Approximate values: calculated results with some random noise added.

In this work, the interface segregation energy with respect to a bulk-like site in In₀.₅Ga₀.₅P for Mn in place of Ga or In at the interface of In0.5Ga0.5P on GaAs(001) (1.56×10¹⁴ per cm²) at the approximate r2SCAN level is -0.03 eV.
The short answer is that the approximate r2SCAN+rVV10 with HSE06 band edges barrier height for electrons going from BaHfN₂ to ZnGa₂O₄ for a zinc gallate (100) (Fd3̄m)/BaHfN₂(001) (P4/nmm) stack is about -0.98 eV.
For the ideal work of separation (W_sep) for antimony selenide (100) (Pnma)/silicon nitride (101̄0) (P6₃/m), the approximate r2SCAN+rVV10 value is about 0.7 J/m².
With exchange and correlation described by approximate PBE0, the pair binding energy for (N_O–Ti_Hf)⁻¹ from N_O⁻¹ + Ti_Hf⁰ (isolated defects minus complex) for N on O's site next to Ti on Hf's site in monoclinic HfO2 (P21/c) is 0.30 eV.
Modelling the silver tantalate/K₀.₅Ag₀.₅Ta₀.₇₅Nb₀.₂₅O₃ interface (substrate: SrTiO₃(001)) (remark: this method failed a lab check: barrier for electrons) with approximate dielectric-dependent hybrid + spin-orbit coupling, one finds that the barrier height for electrons going from AgTaO₃ to K₀.₅Ag₀.₅Ta₀.₇₅Nb₀.₂₅O₃ is about -0.2 eV.
We consider vacancy-mediated Ru diffusion on the Nb sublattice in bcc columbium, for which the approximate r2SCAN activation energy of diffusion is about 4.30 eV.
The approximate dielectric-dependent hybrid + spin-orbit coupling data give the barrier height for electrons going from β-Al₀.₅In₀.₂₅Ga₁.₂₅O₃ to β-AlIn₀.₂₅Ga₀.₇₅O₃ for the β-Al₀.₅In₀.₂₅Ga₁.₂₅O₃/β-AlInₓGa₁₋ₓO₃ (x = 0.25) interface (substrate: β-Al₀.₅In₀.₂₅Ga₁.₂₅O₃(010)) as about 0.6 eV.
With approximate r2SCAN, the migration energy barrier E_m parallel to the (0 0 1) plane for Naᵢ diffusion in corundum aluminium oxide (q=+1) is 3.0 eV.
For the Sn-for-Ga or Sn-for-In substitution at the heterointerface of In₀.₂₅Ga₀.₇₅N on (0001)-oriented GaN (0.95 × 10¹⁴ atoms per square centimeter), the approximate r2SCAN interface segregation energy with respect to a bulk-like site in In₀.₂₅Ga₀.₇₅N is -0.04 eV.
Using approximate r2SCAN, we find that the pair binding energy for (As_Si–v_Si)⁺¹ from As_Si⁺¹ + v_Si⁰ (isolated defects minus complex) for Si-site As next to a missing Si atom in alpha-quartz silicon(IV) oxide (remark: As_Si–v_Si(+1) may not be converged) is about 1.00 eV.
In this work, the segregation free energy at grain boundaries (ΔF_seg) for Mg in the Ag matrix (T = 750 K) at the approximate r2SCAN level is about -0.07 eV.
With exchange and correlation described by approximate HSE06, the (−1/0) CTL below the CBM for Zn-site Cu next to O-site N in B4 zinc monoxide is about 1.5 eV.
The approximate HSE06 prediction for the (−6/−3) CTL above the VBM of Si on Hf's site next to W on Hf's site in HfZrO4 (Pc, an ordered alloy) (remark: some electrons of Si_Hf–W_Hf(-3) may be the host's own; some electrons of Si_Hf–W_Hf(-6) may be the host's own; Si_Hf–W_Hf(-6) may not be converged; the host may rearrange around Si_Hf–W_Hf(-6)) is about 4.83 eV.
In this work, the ideal work of separation (W_sep) for antimony(0001) (R3̄m)/Mn₅Ge₃(0001) (P6₃/mcm) at the approximate r2SCAN+rVV10 level is about 1.48 J/m².
For a system consisting of Ru in the Ti matrix (T = 400 K), the approximate r2SCAN grain boundary segregation energy for the lowest-energy site is about -0.86 eV.
The approximate r2SCAN prediction for the highest saddle-point energy for solute jumps of vacancy-mediated Sn diffusion on the Ti sublattice in C54 titanium disilicide is about 0.9 eV.
